ScZnPtAu in F-43m / ML-r²SCAN / elastic tensor component C12 141 GPa
Ba3Li2Ga6Cu4 in P31m / ML-r²SCAN / elastic tensor component C12 31 GPa